{"formula": "Ni(111) on a Ta-terminated Ta₂N(0001) substrate", "xc": "ML-r²SCAN+rVV10", "remark": "this method failed a lab check", "ideal work of separation (W_sep) [J/m2]": 5.75}
{"formula": "Cu₃Au(111) on a TiSi-terminated Ti₅Si₃(0001) substrate", "xc": "ML-r²SCAN+rVV10", "remark": "this method failed a lab check", "ideal work of separation (W_sep) [J/m2]": 2.98}
{"formula": "Rh(001) on Pd2Si(10−11) (Fe2P structure)", "xc": "ML-r²SCAN+rVV10", "remark": "this method failed a lab check", "ideal work of separation (W_sep) [J/m2]": 3.75}
{"formula": "Pt(001) on N-ended Ti3AlN(001) (antiperovskite structure)", "xc": "ML-r²SCAN+rVV10", "remark": "this method failed a lab check", "ideal work of separation (W_sep) [J/m2]": 4.80}
{"formula": "Cd(0001) on a polar orthorhombic hafnia-type HfO₂(210) substrate", "xc": "ML-r²SCAN+rVV10", "remark": "this method failed a lab check", "ideal work of separation (W_sep) [J/m2]": 0.74}
{"formula": "Rh(111) on a MgGa₂O₄(001) substrate", "xc": "ML-r²SCAN+rVV10", "remark": "this method failed a lab check", "ideal work of separation (W_sep) [J/m2]": 1.15}
{"formula": "Pb(001) on Ta2C(0001) (anti-CdI2 structure)", "xc": "ML-r²SCAN+rVV10", "remark": "this method failed a lab check", "ideal work of separation (W_sep) [J/m2]": 2.50}
{"formula": "TiAl(101) on a rutile-type GeO₂(110) substrate", "xc": "ML-r²SCAN+rVV10", "remark": "this method failed a lab check", "ideal work of separation (W_sep) [J/m2]": 2.35}
{"formula": "W(110) on a SrO-terminated SrTiO₃(001) substrate", "xc": "ML-r²SCAN+rVV10", "remark": "this method failed a lab check", "ideal work of separation (W_sep) [J/m2]": 1.15}
{"formula": "CuZn(110) on a tetragonal zirconia-type ZrO₂(001) substrate", "xc": "ML-r²SCAN+rVV10", "remark": "this method failed a lab check", "ideal work of separation (W_sep) [J/m2]": 0.77}
{"formula": "Co(0001) on a NbB(010) substrate", "xc": "ML-r²SCAN+rVV10", "remark": "this method failed a lab check", "ideal work of separation (W_sep) [J/m2]": 4.45}
{"formula": "Pd(001) on a Ti-terminated Ti₃SiC₂(0001) substrate", "xc": "ML-r²SCAN+rVV10", "remark": "this method failed a lab check", "ideal work of separation (W_sep) [J/m2]": 5.77}
{"formula": "Na(110) on a CaTiO₃(100) substrate", "xc": "ML-r²SCAN+rVV10", "remark": "this method failed a lab check", "ideal work of separation (W_sep) [J/m2]": 0.86}
{"formula": "Au(001) on a WSi₂(101) substrate", "xc": "ML-r²SCAN+rVV10", "remark": "this method failed a lab check", "ideal work of separation (W_sep) [J/m2]": 2.84}
{"formula": "Rh(001) on KMgF3(110) (cubic perovskite structure)", "xc": "ML-r²SCAN+rVV10", "remark": "this method failed a lab check", "ideal work of separation (W_sep) [J/m2]": 0.70}
{"formula": "Ba(110) on TeO2(100) (paratellurite structure)", "xc": "ML-r²SCAN+rVV10", "remark": "this method failed a lab check", "ideal work of separation (W_sep) [J/m2]": 3.58}